# Output of a DFT surrogate for materials that may not exist (not first-principles results)

Calculations on KAuPuS<sub>3</sub> (space group Cmcm) with ML-r²SCAN+rVV10 yield a κ<sub>L</sub> (avg., isotopically pure, 300 K, r2SCAN-BTE) of 1.56 W/m-K. Calculations on KBe<sub>4</sub>P<sub>3</sub> (space group P4/mmm) with ML-r²SCAN yield a κ<sub>L</sub> (avg., isotopically pure, 300 K, r2SCAN-BTE) of 9.7 W/m-K. With ML-r²SCAN, we obtain for cerium(IV) oxide (CeO<sub>2</sub>) (space group Pbcn) (temperature: 300) a κ<sub>L</sub> (avg., isotopically pure, 300 K, r2SCAN-BTE) of 7.0 W/m-K. With ML-r²SCAN, we obtain for O₁₂Pt₃SnTeZn (space group No. 8) (temperature: 300) a κ<sub>L</sub> (avg., isotopically pure, 300 K, r2SCAN-BTE) of 14.8 W/m-K. Calculations on Li<sub>2</sub>CaSiS<sub>4</sub> (space group Pmn2<sub>1</sub>) (at 300 K) with ML-r²SCAN yield a lattice contribution to thermal conductivity in the isotopically pure limit of 2.95 W/m-K. With ML-r²SCAN+rVV10, we obtain for SnGeSe<sub>2</sub> (space group P2<sub>1</sub>/c) (temperature: 300) a κ<sub>L</sub> (avg., isotopically pure, 300 K, r2SCAN-BTE) of 1.71 W/m-K. With ML-r²SCAN, we obtain for Li<sub>4</sub>Sc<sub>3</sub>Si<sub>3</sub>O<sub>12</sub>Cl (space group Cm) (at 300 K) a lattice contribution to thermal conductivity in the isotopically pure limit of 5.1 W/m-K. Calculations on BaCaS<sub>2</sub> (space group P-3m1) (at 300 K) with ML-r²SCAN yield a lattice contribution to thermal conductivity in the isotopically pure limit of 4.7 W/m-K.